A fitted model's guesses for materials that may not exist:

When triclinic CuHgLaO₆Ta (space group P1̄) is calculated with ML-DFT-r2SCAN, the formation energy is -2.30 eV/atom.
We ran ML-DFT-r2SCAN on ScGa2 on AlN(000-1) and found that its interface energy is 1.68 J/m².